Rough figures, taken from calculations and perturbed at random

| compound | space group | case | theory | remark | result |
|---|---|---|---|---|---|
| TiO2 | I41/amd | migration of interstitial gold, anatase, charge +3 | approximate r2SCAN | - | hopping barrier for long-range diffusion (in all three dimensions) 1.97 eV |
| Si3N4 | - | As interstitial, q = +1, β-phase | approximate r2SCAN | - | diffusion barrier (along [0 0 1]) 0.21 eV |
| monoclinic ZrO2 | - | interstitially diffusing Zn with charge +2 | approximate r2SCAN | - | migration barrier (within the (1 0 0) plane) 2 eV |
| SiO2 | P3221 | H in interstitial configuration [-1], α-quartz | approximate HSE06 | - | rate-limiting migration barrier (along [0 0 1]) 0.51 eV |
| zinc-blende GaSb | - | Cr in interstitial configuration, q = +1, unpaired electrons: 5 | approximate HSE06 | - | migration barrier (in all three dimensions) 0.51 eV |
| HfO2 | Pca21 | Ta migration by the interstitial mechanism, polar orthorhombic, charge +5 | approximate r2SCAN | - | migration barrier (along [0 0 1]) 2.14 eV |
| AlN | - | +3 state of In interstitial, wurtzite | approximate r2SCAN | r2SCAN's barrier changed by +0.38 eV from the smaller supercell to the larger, so it may not be converged in the cell's size; In r2SCAN a form with the displaced host atom further from the guest, or the host further rearranged, lies up to 0.3 eV below the lowest compact form | migration energy (within the (0 0 1) plane) 1.69 eV |
| WSe2 | P63/mmc | +1 state of interstitial K, bulk 2H | approximate r2SCAN | r2SCAN's barrier changed by -0.31 eV from the smaller supercell to the larger, so it may not be converged in the cell's size | migration barrier (within the (0 0 1) plane) 0.96 eV |
| Al2O3 | R-3c | vacancy-mediated La diffusion, corundum, on Al's site, paired with a vacancy of Al, charge -3 | approximate r2SCAN | The lowest form has the vacancy as far from the guest as the definition allows, so they may repel, and be kept together only by the definition | migration energy (in all three dimensions) 2.77 eV |
| MgO | - | -1 state of H in interstitial configuration, rock-salt | approximate r2SCAN | - | activation energy for migration (in all three dimensions) 0.99 eV |
| Ir | Fm-3m | Pd on the Ir site paired with a Ir vacancy, fcc | approximate r2SCAN | - | migration enthalpy (in all three dimensions) 2.8 eV |
| GeO2 | - | Co on interstitial sites in the +2 charge state, α-quartz, unpaired electrons: 3 | approximate r2SCAN | - | migration barrier (along [0 0 1]) 0.16 eV |
| ZnS | F-43m | migration of interstitial Al, zinc-blende, charge +1 | approximate r2SCAN | - | long-range migration barrier (in all three dimensions) 1.33 eV |
| germanium | - | Mo atom at an interstitial site with charge 0 | approximate r2SCAN | At the highest saddle the closed shell isn't the lowest electronic state; If the spin changes on the way, to 2 unpaired electrons, the barrier in r2SCAN in the smaller cell could be as low as 0.80 eV; If the spin changes on the way, to 4 unpaired electrons, the barrier in r2SCAN could be as low as 0.80 eV; If the spin changes on the way, to 4 unpaired electrons, the barrier in HSE06 could be as low as 0.87 eV | diffusion barrier (in all three dimensions) 1.1 eV |
| InP | F-43m | interstitial Pd diffusion, zinc-blende, charge 0 | approximate HSE06 | - | kinetic barrier to long-range diffusion (in all three dimensions) 0.19 eV |
| Y2O3 | Ia-3 | Zr_Y with a neighbouring V_Y with charge -2, bixbyite | approximate HSE06 | - | migration enthalpy (in all three dimensions) 3.22 eV |